Predictions of a model fitted to DFT for possibly hypothetical materials (not simulated directly):

Within ML-r²SCAN+rVV10 with HSE06 band edges, an O atom occupying a P lattice site (O_P) in cubic ordered In0.875Al0.125P (space group F-43m) (remark: further charges may be stable) is found to have an Ec − ε(+1/0) of 0.5 eV.